Surrogate-model predictions

Compound & System & Functional & Result \\
\hline
diamond-cubic germanium & O–K defect pair (O_{i}–K_{i}) & ML-predicted HSE06 hybrid DFT & binding energy (positive if they attract) (K_i(+1) + O_i(0) → K_i–O_i(+1)) 0.39 eV \\
sinoite (disilicon dinitride oxide) & Cl–Na defect pair (Cl_{i}–Na_{Si}) & ML-estimated HSE06 hybrid DFT & binding energy (positive if they attract) (Na_Si(-1) + Cl_i(0) → Na_Si–Cl_i(-1)) 2.79 eV \\